We used a machine-learned model to estimate what the named method would give for every value below; these are not calculations or measurements. Some random noise has been added.

Here the segregation energy (best interface site versus semiconductor bulk, negative values favour pile-up) for a single F interstitial at the boundary between Si(111) and a film of Pb (remark: an idealized interface) is given by ML-estimated r2SCAN as about -2.07 eV.
Result for an interface between amorphous CaO and Si(001) containing substitutional Ga on the Si site (remark: an idealized interface; a learned potential made the glass), ML-estimated r2SCAN level, best-site segregation energy (interface minus semiconductor interior): about 0.16 eV.
Turning to the Pt2Sn3/Si(111) interface with Te occupying one Si site (remark: an idealized interface), the ML-estimated r2SCAN segregation energy per dopant atom amounts to -1.5 eV.
In the ML-estimated r2SCAN description of amorphous B0.9Hf0.1O1.55 on Si(001) with one vanadium atom in an interstitial position at the interface (remark: an idealized interface; a learned potential made the glass), the interfacial segregation energy is -0.21 eV.
For a system consisting of substitutional P on the Si site at the boundary between Si(111) and a film of Pb (remark: an idealized interface), the ML-estimated r2SCAN bulk-to-interface segregation energy is -0.8 eV.
The ML-estimated r2SCAN prediction for the bulk-to-interface transfer energy (dopant energy at the best interface site minus that in the semiconductor) of the Cu_i defect placed at the RhSi-on-Ge(001) interface (remark: an idealized interface) is -1.2 eV.
In this work, the segregation energy (dopant energy at the best interface site minus that inside the semiconductor) for Sn at a site normally held by Ge at the boundary between Ge(111) and a film of CoSi (FeSi type) (remark: an idealized interface) at the ML-estimated r2SCAN level is -0.8 eV.
Question: For one Hf atom in an interstitial position where Ru meets SiGe(110) (remark: an idealized interface), what is the segregation energy in ML-estimated r2SCAN? Answer: -4.36 eV.
The predicted segregation energy for Te occupying one Si site at the interface of amorphous Sc0.9Al0.1O1.5 on Si(001) (remark: an idealized interface; a learned potential made the glass), using ML-estimated r2SCAN, is -1.0 eV.
With the ML-estimated r2SCAN functional, the segregation energy (minimum dopant energy over interface sites minus its energy within the semiconductor) for amorphous Ga0.9Al0.1O1.5 on Si(001) with an extra Cu atom between lattice sites at the interface (remark: an idealized interface; a learned potential made the glass) works out to -0.1 eV.
Modelling one Pd atom in an interstitial position sitting between the Ti2Ga3 film and the Si(111) surface (remark: an idealized interface) with ML-estimated r2SCAN, one finds that the segregation energy (energy change on moving the dopant from inside the semiconductor to its most stable interface site) is -2.3 eV.
The ML-estimated r2SCAN value of the interfacial segregation energy for Ni2Si on SiGe(001) with a single Ti interstitial at the interface (remark: an idealized interface) is -2.3 eV.
Our ML-estimated r2SCAN estimate of the segregation energy (negative when the best interface site is more stable than a site inside the semiconductor) for the Pt_i defect at the Si(001) face beneath a layer of Mg (hcp) (remark: an idealized interface) is -2.45 eV.
The short answer is that the ML-estimated r2SCAN dopant segregation energy (positive if the dopant prefers the semiconductor interior to every interface site) for Zn substituting for Si where VN meets Si(110) (remark: an idealized interface) is -2.2 eV.
